Machine-learning estimates, not calculations

Crystal & Method & Remark & Interface separation energy [J/m^2] \\
\hline
Fm-3m TaC(100) on Pnnm NiSb2(101) & ML-estimated r2SCAN+rVV10 & - & 1.21 \\
cubic CuI(110)/tetragonal BaTiO$_{3}$(210) junction & ML-estimated r2SCAN+rVV10 & - & 0.56 \\
hexagonal Ru(10$\bar{1}$1)/rhombohedral KNdTe$_{2}$(10$\bar{1}$4) junction & ML-estimated r2SCAN+rVV10 & this method failed a lab check: work of separation & 1.81 \\
full-Heusler Co$_{2}$FeAl(111)/tetragonal Ca$_{3}$BN$_{3}$(110) junction & ML-estimated r2SCAN+rVV10 & this method failed a lab check: work of separation & 2.34 \\
CdI2-type PdTe$_{2}$(0001)/monoclinic CuAl(001) junction & ML-estimated r2SCAN+rVV10 & - & 1.48 \\
tetragonal Pt$_{2}$Si(112)/cubic NaCl(100) junction & ML-estimated r2SCAN+rVV10 & this method failed a lab check: work of separation & 0.41 \\
tetragonal Co$_{2}$B(101)/cubic VN(100) junction & ML-estimated r2SCAN+rVV10 & - & 2.73 \\
inverse perovskite Ti$_{3}$AlN(110)/tetragonal TaP(001) junction & ML-estimated r2SCAN+rVV10 & - & 4.96 \\